According to ML-r²SCAN+rVV10, the Cd(0001)/monolayer ZrSe2 junction has an energy per unit area to separate the interface into unrelaxed slabs of 0.58 J m⁻². At the ML-r²SCAN+rVV10 level, the Pd(110)/monolayer Sb2Te3 junction shows an energy per unit area to separate the interface into unrelaxed slabs of 2.59 J m⁻². At the ML-r²SCAN+rVV10 level, monolayer TiS3 on Cd(10-10) shows an energy per unit area to separate the interface into unrelaxed slabs of 0.48 J m⁻². According to ML-r²SCAN+rVV10, monolayer ZrSe2 on PtTe2 has an energy per unit area to separate the interface into unrelaxed slabs of 0.28 J m⁻². At the ML-r²SCAN+rVV10 level, the Al(111)/monolayer BiOBr junction shows an energy per unit area to separate the interface into unrelaxed slabs of 0.29 J m⁻². At the ML-r²SCAN+rVV10 level, monolayer MoSi2N4 on Nb2CS2 shows an energy per unit area to separate the interface into unrelaxed slabs of 0.33 J m⁻². According to ML-r²SCAN+rVV10, the Ta2Se/monolayer PdS2 junction has an energy per unit area to separate the interface into unrelaxed slabs of 0.33 J m⁻². At the ML-r²SCAN+rVV10 level, the TaC(100)/monolayer ZrS3 junction shows an energy per unit area to separate the interface into unrelaxed slabs of 0.85 J m⁻². At the ML-r²SCAN+rVV10 level, the Ga(010)/monolayer MoSi2N4 junction shows an energy per unit area to separate the interface into unrelaxed slabs of 0.25 J m⁻². According to ML-r²SCAN+rVV10, the Ir(111)/monolayer WSSe (S side down) junction has an energy per unit area to separate the interface into unrelaxed slabs of 1.19 J m⁻². At the ML-r²SCAN+rVV10 level, the Nb(100)/monolayer arsenene junction shows an energy per unit area to separate the interface into unrelaxed slabs of 5.49 J m⁻². At the ML-r²SCAN+rVV10 level, the Ag(110)/monolayer HfS2 junction shows an energy per unit area to separate the interface into unrelaxed slabs of 0.82 J m⁻².